Machine-learning estimates, not calculations

Q: What does ML-estimated r2SCAN give for Co on interstitial sites, q = +3 in crystalline InGaZnO4, with Ga and Zn ordered in rows?
A: The migration enthalpy is 1.25 eV.

Q: What does ML-estimated r2SCAN give for Co(i) [+3] in GaN (wurtzite)?
A: The activation energy for migration is 1.98 eV.

Q: What does ML-r2SCAN give for B_int^+1 in β-Ga2O3?
A: The diffusion barrier is 1.27 eV.

Q: What does surrogate r2SCAN give for the Be interstitial carrying total charge +2 in ZnTe (space group F-43m) (zinc-blende)?
A: The migration enthalpy is 0.52 eV.

Task: estimate the ML-estimated r2SCAN result for the 0 state of Fe substituting Zr and migrating via a Zr vacancy in tetragonal ZrO2.
Answer: diffusion barrier 3.44 eV

Task: estimate the ML-estimated r2SCAN result for substitutional Cl on the N sublattice diffusing with a N vacancy in rock-salt ZrN.
Answer: energy barrier for diffusion (excluding formation) 3.77 eV

Task: estimate the ML-estimated HSE06 result for Si-site F with an adjacent Si vacancy in the -1 charge state in Si (space group Fd-3m) (diamond-cubic).
Answer: activation energy for migration 2.5 eV

Task: estimate the estimated r2SCAN result for As_O–V_O pair [-1] in SrTiO3 (space group I4/mcm) (tetragonal).
Answer: kinetic barrier to long-range diffusion 2.81 eV

Task: estimate the ML-estimated r2SCAN result for mobile interstitial Ti with charge +2 in ZnS (space group F-43m) (zinc-blende).
Answer: migration barrier 1.2 eV

Task: estimate the surrogate r2SCAN result for Ru on interstitial sites carrying total charge +2 in BN (space group P63/mmc) (hexagonal).
Answer: migration barrier 0.64 eV

Task: estimate the surrogate r2SCAN result for interstitially diffusing Cr, q = +2 in monoclinic HfO2.
Answer: diffusion barrier 2.82 eV

Task: estimate the ML-estimated r2SCAN result for Pd_Rh with a neighbouring V_Rh in Rh (fcc).
Answer: energy barrier for diffusion (excluding formation) 1.82 eV

Q: What does ML-estimated r2SCAN give for the +1 state of Ga on interstitial sites in rutile TiO2?
A: The long-range migration barrier is 0.87 eV.

Task: estimate the surrogate r2SCAN result for Se atom at an interstitial site with charge +2 in CaF2 (fluorite-type).
Answer: energy barrier for diffusion (excluding formation) 1.38 eV

Task: estimate the surrogate r2SCAN result for interstitially diffusing Pd with charge 0 in AlAs (zinc-blende).
Answer: migration barrier 0.43 eV

Q: What does ML-estimated HSE06 give for the interstitial Zr atom with charge +2 in SiGe, ordered as zinc blende (the real alloy is random)?
A: The diffusion barrier is 2.04 eV.

Task: estimate the estimated r2SCAN result for Pd migration by the vacancy mechanism in Pt (space group Fm-3m) (fcc, on Pt's site, paired with a vacancy of Pt).
Answer: diffusion barrier 1.33 eV

Q: What does ML-estimated HSE06 give for the -2 state of the Te_O-V_O pair in bixbyite Y2O3?
A: The hopping barrier for long-range diffusion is 3.34 eV.

Task: estimate the ML-estimated HSE06 result for vacancy-mediated silicon diffusion in ZnSe (space group F-43m) (zinc-blende, on Se's site, paired with a vacancy of Se, charge 0).
Answer: energy barrier for diffusion (excluding formation) 1.84 eV

Q: What does ML-predicted HSE06 give for migration of interstitial Si in C (space group Fd-3m) (diamond-cubic, charge +4)?
A: The diffusion barrier is 2.78 eV.

Task: estimate the ML-estimated r2SCAN result for Hf migration by the interstitial mechanism in CdTe (space group F-43m) (zinc-blende, charge +1).
Answer: migration enthalpy 1.23 eV

Task: estimate the estimated r2SCAN result for Ag_i, q = +1 in Cu2O (cuprite).
Answer: migration barrier 0.18 eV

Task: estimate the ML-predicted r2SCAN result for Si on interstitial sites in the -2 charge state in BAs (zinc-blende).
Answer: energy barrier for diffusion (excluding formation) 1.52 eV

Q: What does ML-HSE06 give for the Be interstitial [0] in wurtzite AlN?
A: The activation energy for migration is 1.23 eV.